Mo3O2S4 in Cm | ML-r2SCAN meta-GGA | optical permittivity ε_opt: 9.9
CoNiB in Fmmm, (100) face | ML-r2SCAN meta-GGA | E_surf: 2.70 J m-2
Nb3Pd4B7 in Cmcm, (113) surface | ML-r2SCAN meta-GGA | r²SCAN ΔE_ads(H): -0.60 eV
amorphous Si35B36N29 at 2.064 g/cm³ | ML-r2SCAN+rVV10 (remark: a learned potential made the glass) | formation energy per atom: -0.31 eV atom⁻¹